Properties predicted by machine learning for possibly hypothetical materials

When Pd(001) on LiCl(110) (rock salt structure) is calculated with ML-r2SCAN+rVV10 with HSE06 band edges, the electron barrier is 4.14 eV.
We ran ML-HSE06 + SOC on Al0.75Ga0.25As0.25Sb0.75/AlAs on GaSb(001) (remark: this method failed a lab check) and found that its hole barrier from the first layer into the second is 0.42 eV.
When amorphous Si0.82Al0.18O1.389N0.347 is calculated with an ML model of a learned potential, the density is 2.49 g/cm³.
We ran ML-r2SCANh on As10MgSi5Zn4 (No. 5) (remark: without LO-TO splitting) and found that its top optical phonon is 419 cm⁻¹.
When DyHgKTe3 (No. 71) is calculated with ML-r2SCAN+rVV10 (remark: 4f levels left out), the predicted band gap is 1.07 eV.
When CaMgP2O7 (P-1) is calculated with ML-r2SCAN+U, the hole mass is 8.9 m_e.
When CaCu23O24 (No. 2) is calculated with ML-r2SCAN+U, the shear modulus is 36.6 GPa.
We ran ML-r2SCAN+rVV10 on a S6Sb3Y(0001) slab (No. 166) (from the bulk band edges) and found that its ionization potential is 6.20 eV.